Estimated by a model fitted to DFT

ZnTe (F-43m), Ge_Zn-V_Zn pair, q = 0, zinc-blende by ML-HSE06 => migration barrier 1.76 eV
wurtzite AlN, -4 state of Mn_Al bound to a nearest-neighbour Al vacancy by ML-estimated r2SCAN => migration energy 2.36 eV
monoclinic HfO2, substitutional beryllium on the hafnium sublattice next to a C_Hf substitution by ML-estimated HSE06 => binding energy of the complex formed via Be_Hf(0) + C_Hf(0) → Be_Hf–C_Hf(0) 1.53 eV
ZrN, B_i, rock-salt by ML-predicted r2SCAN => diffusion barrier 1.7 eV